Crystal, Space group, Theory, Electronic permittivity by r2SCAN
BaNb2CdBi2O10, P42/mbc, ML-DFT (r2SCAN), 5.3